Estimated by a model fitted to DFT

When migration of interstitial carbon in La2O3 (P-3m1) (hexagonal, charge 0) is calculated with ML-estimated r2SCAN, the hopping barrier for long-range diffusion is 1.64 eV.
We ran ML-predicted r2SCAN on the interstitial Cr atom, q = +2 in polar orthorhombic HfO2 and found that its hopping barrier for long-range diffusion is 2.78 eV.
When Ca in interstitial configuration, q = +2 in ZrO2 (tetragonal) is calculated with estimated r2SCAN, the migration barrier is 2.03 eV.
We ran surrogate HSE06 on H interstitial carrying total charge -1 in zinc-blende BAs and found that its diffusion barrier is 1.16 eV.
When migration of interstitial Ni in InP (F-43m) (zinc-blende, charge 0) is calculated with ML-estimated HSE06, the migration barrier is 0.71 eV.
We ran ML-HSE06 on Co interstitial in the +1 charge state in anatase TiO2 and found that its migration energy is 0.86 eV.
When interstitially diffusing In with charge +3 in fluorite CaF2 is calculated with ML-r2SCAN, the rate-limiting migration barrier is 2.28 eV.
We ran estimated r2SCAN on the As_O-V_O pair in the +1 charge state in rock-salt MgO and found that its activation energy for migration is 3.2 eV.
When the +3 state of Lu_int in SiC (P63mc) (4H) is calculated with ML-estimated HSE06, the migration barrier is 2.44 eV.
When diffusing Hf interstitials in charge state 0 in AlN (P63mc) (wurtzite) is calculated with ML-r2SCAN, the hopping barrier for long-range diffusion is 1.86 eV.
When iron hopping via vacancies in Al2O3 (R-3c) (corundum, on Al's site, paired with a vacancy of Al, charge -2) is calculated with ML-HSE06, the energy barrier for diffusion (excluding formation) is 2.43 eV.
We ran ML-estimated r2SCAN on migration of interstitial Al in Si (Fd-3m) (diamond-cubic, charge -1) and found that its migration enthalpy is 1.03 eV.